Machine-learned estimates follow: all values approximate what the named method would give, and none is a calculation or measurement. Some random noise has been added.

When the Ru(0001)-on-fluorite-type CaF2(111) interface carrying an amount of B equivalent to 1/2 ML (remark: this method failed a lab check: a work of adhesion's change between two substrates) is treated with ML-predicted r2SCAN+rVV10, the relaxed work of adhesion is about 0.61 J/m².
Within the ML-predicted r2SCAN approximation, the work of separation for the RuAl(110)-on-TiC(001) (rock salt structure) interface carrying a sheet density of 2.7e14 H atoms per cm² (remark: not checked against measurements) takes the value 2.56 J/m².
The ML-predicted r2SCAN+rVV10 functional places the relaxed separation work (lower of the values for leaving the impurity on the film or on the substrate) for La(001) on Hf-ended orthorhombic perovskite-type SrHfO3(101) with a sheet density of 1.1e15 C atoms per cm² between them (remark: this method failed a lab check: a work of adhesion's change between two substrates) at 0.2 J/m².
Entry for TaN(10-11) (ε-TaN structure) covered first with 12.6 S atoms per square nanometre and then with Os(0001) (remark: this method has passed no lab check, and failed one on pairs that react): ML-predicted r2SCAN+rVV10 interfacial work of separation = 3.1 J/m².
Applied to Au(111) on RuO2(110) (rutile structure) with 5.1e14 H atoms per square centimetre trapped beneath the film (remark: this method has passed no lab check, and failed one on pairs that react), ML-predicted r2SCAN+rVV10 gives the relaxed work of separation (cost per unit area of detaching the film, with the impurity on the more favourable face) as 1.0 J/m2.
Here the impurity-modified work of separation for TaN(110) (rock salt structure) coated with CuAu(101), with H at 0.17 monolayer coverage at the boundary (remark: this method has passed no lab check, and failed one on pairs that react) is given by ML-predicted r2SCAN+rVV10 as 2.19 J/m2.
Checked the ML-predicted r2SCAN+rVV10 work of separation after relaxation for the Rh(001)/corundum-type Al2O3(0001) interface with an amount of C equivalent to 0.40 ML (remark: this method failed a lab check: a work of adhesion's change between two substrates) and got 1.31 J/m2.
Within the ML-predicted r2SCAN approximation, the film-substrate work of separation (including relaxation, with the impurity remaining on the surface where it is more stable) for TiN(001) deposited over 0.61 ML of Mn on lithium niobate-type LiTaO3(11-20) (remark: not checked against measurements) takes the value 1.8 J/m2.
According to ML-predicted r2SCAN, the relaxed work of separation (cost per unit area of detaching the film, with the impurity on the more favourable face) for Al(111) in contact with Hf-ended aluminium diboride-type HfB2(0001) across an interface containing N at 10.1 atoms per nm² (remark: not checked against measurements) equals 2.4 J/m2.
The ML-predicted r2SCAN relaxed film-substrate work of separation for Au(001) in contact with O-ended delafossite-type PtCoO2(0001) across an interface containing C at a dose of 4.9e14 cm^-2 (remark: not checked against measurements) is 1.1 J/m2.
For the Pt(111)-on-TiO2(110) (rutile structure) interface carrying 9.1 B atoms per square nanometre (remark: this method failed a lab check: a work of adhesion's change between two substrates), ML-predicted r2SCAN+rVV10 gives the work of separation (relaxed separated slabs minus the joined interface, per unit area, with the impurity on its preferred side) as about 2.0 J/m2.
For a system consisting of Ti-ended Ti3SiC2(0001) (312 MAX structure) coated with Sn(100), with O impurities at 3.1e14 cm⁻² at the boundary (remark: not checked against measurements), the ML-predicted r2SCAN relaxed separation energy per unit area is about 1.9 J/m2.
The ML-predicted r2SCAN+rVV10 functional places the relaxed film-substrate work of separation for the Ru(0001)/tetragonal zirconia-type HfO2(001) stack with 1.3e15 atoms/cm² of B between the layers (remark: this method failed a lab check: a work of adhesion's change between two substrates) at 2.29 J/m².
Checked the ML-predicted r2SCAN+rVV10 work of separation after relaxation for an interface holding 12.3 Cl atoms per square nanometre between Bi(0001) and MnP-type NiSi(111) (remark: this method has passed no lab check, and failed one on pairs that react) and got about 1.1 J/m².
Result for the Cr(110)/B-type pentoxide-type Ta2O5(111) interface with 14.0 F atoms per square nanometre (remark: this method failed a lab check: a work of adhesion's change between two substrates), ML-predicted r2SCAN+rVV10 level, relaxed interfacial work of separation: 0.4 J/m2.
For a film of Ir(001) on ZrSiO4(100) (zircon structure) with F at a dose of 4.2e14 cm^-2 at the interface (remark: not checked against measurements), the work of adhesion (energy per area to part the interface into relaxed surfaces, leaving the impurity where the energy is lower) at the ML-predicted r2SCAN level of theory is about 0.97 J/m².
Modelling HfO2(101) (tetragonal zirconia structure) coated with Cr(110), with 14.3 H atoms per square nanometre at the boundary (remark: this method failed a lab check: a work of adhesion's change between two substrates) with ML-predicted r2SCAN+rVV10, one finds that the work of separation (relaxed, with the impurity staying on whichever surface gives the lower energy) is about 0.9 J/m².
Density functional theory with ML-predicted r2SCAN+rVV10 puts the relaxed film-substrate work of separation for the Pd(111)-on-tugarinovite-type MoO2(100) interface carrying H impurities at 9.7e14 cm⁻² (remark: this method has passed no lab check, and failed one on pairs that react) at 1.1 J/m2.
